| compound | space group | theory | net magnetic moment μ [μB/atom] |
|---|---|---|---|
| As2Se2S | P-1 | ML-r2SCAN+rVV10 | 0.00 |